In0.3125Ga0.6875As/Zn0.3125Cd0.6875S0.9375Se0.0625 on GaAs(110)
functional: ML-HSE06 + spin-orbit coupling
remark: this method failed a lab check
conduction band offset (second layer relative to the first layer): -0.12 eV

Ag31SbO16N16S8 [P1, no. 1], silver diffusing interstitially, ion charge: 1, path: the easiest
functional: ML-r2SCAN on a learned potential's paths
migration barrier Em: 0.34 eV

RaCaZnS3 [I-42m, no. 121]
functional: ML-DFT (r2SCAN)
ε(0): 13.1

PbSnO3/BiAlO3 on PbSnO3(001)
functional: an ML model of a dielectric-dependent hybrid + spin-orbit coupling
remark: this method failed a lab check
valence band offset (first layer relative to the second layer): 0.04 eV

MgNi3H6 [R-3m]
functional: ML-DFT (r2SCAN)
formation energy: -0.08 eV/atom

C16H23N3O5 [P1]
functional: ML-hybrid DFT (HSE06)
estimated VBM–CBM gap: 4.30 eV

K2Ba2Cd2CN4O9 [P21/c, no. 14]
functional: ML-DFT (r2SCAN)
bulk elastic modulus: 44.2 GPa

K2CdGeSe4 [Pca21, no. 29]
functional: ML-r2SCAN+rVV10
rigidity modulus: 11.7 GPa

a-As29Te71
functional: an ML model of a learned potential
mass density ρm: 5.58 g cm⁻³

a-Zr0.46Mg0.42Y0.12O1.52
functional: ML-r2SCAN+rVV10
remark: a learned potential made the glass
Young modulus: 132 GPa

BaCu2Sb2 [P4/nmm], (112) surface
functional: ML-RPBE
RPBE adsorption energy of COOH: -0.55 eV

La6Ni2Bi3 [Cmmm]
functional: ML-DFT (r2SCAN)
Drude plasma energy ħΩ_p: 1.78 eV

AlAs0.6875P0.3125/In0.0625Al0.1875Ga0.75As0.75Sb0.25 on GaAs(001)
functional: ML-HSE06 + spin-orbit coupling
remark: this method failed a lab check
conduction band offset (second layer relative to the first layer): 0.22 eV

Ca3Ga2As4 [Pnnm, no. 58], neutral calcium monovacancy (V_Ca), Ca-rich limit
functional: ML-r2SCAN+rVV10
energy of formation: 4.03 eV

MoMn2Ir (100) surface [I-4m2, no. 119]
functional: ML-RPBE
nitrogen adsorption energy calculated with the RPBE functional: -1.16 eV

amorphous In80Sn14Se6 oxide
functional: ML-r2SCAN+rVV10
remark: a learned potential made the glass
formation energy E_f: -1.78 eV/atom

Zr2Cu contact to ZnS (001)
functional: ML-r2SCAN with HSE06 band edges
remark: this method failed a lab check
n-type barrier height: 0.96 eV

ScTi2In3Sn2AsN7 [C2]
functional: ML-r2SCAN+rVV10
bulk elastic modulus: 86 GPa

Cu3Au (111) on a Zr-terminated SrZrO3 (010) substrate
functional: ML-r2SCAN+rVV10 with HSE06 band edges
n-type barrier height: 2.17 eV

1T-TaSe2 contact to 1L Sb2Te3
functional: ML-r2SCAN+rVV10 with HSE06 band edges
remark: this method failed a lab check
n-type barrier height: 0.39 eV

Y7MoSi8O28 [P1], interstitial H
functional: ML-r2SCAN with HSE06 band edges
remark: further charges may be stable
donor level (+1/0) above Ev: 2.52 eV

CsCl-type HoHg (100) on M'-GdTaO4 (001)
functional: ML-r2SCAN+rVV10 with HSE06 band edges
remark: this method failed a lab check; 4f levels left out
n-type barrier height: 0.91 eV

Zr6Al3FeSi2 [Cm, no. 8]
functional: ML-DFT (r2SCAN)
rigidity modulus: 70 GPa

cubic HfO2 (111)/α-Mg3Sb2 (0001) interface
functional: ML-r2SCAN+rVV10 with HSE06 band edges
valence band offset (film relative to the substrate): -4.51 eV